Crystal, Space group, Theory, Remark, Result
interface of ZnO with Mg0.1875Cd0.0625Zn0.75O grown on Mg0.375Zn0.625O(0001), -, ML-HSE06 + SOC, this method failed a lab check, valence band discontinuity ΔEv (positive if higher in ZnO) 0.14 eV
Cs12CrSe4Br7, Cmmm, ML-r2SCAN+rVV10, -, hole eff. mass 8.0 mₑ
interface of GaAsP (P content 6.25%) with InGaAs (In content 50%) grown on InP(001), -, ML-HSE06 + SOC, this method failed a lab check, conduction band discontinuity ΔEc (positive if higher in In0.5Ga0.5As) -0.23 eV
intermetallic Nb12PtAl3, Pmmm, ML-r²SCAN, -, compression modulus 179 GPa
TiCuSi, P-62m, ML-r²SCAN, -, unscreened plasma frequency 1.89 eV
Hf2Pd on Cd2SeTe(110), -, ML-r2SCAN with HSE06 band edges, this method failed a lab check, electron Schottky barrier -0.34 eV
SrP2O6, P2_1/c, ML-r²SCAN, -, estimated Eg 6.37 eV
interface of NaSbO3 with K0.5Na0.5SbO3 grown on SrTiO3(001), -, an ML model of a dielectric-dependent hybrid + SOC, this method failed a lab check, conduction band discontinuity ΔEc (positive if higher in K0.5Na0.5SbO3) -0.76 eV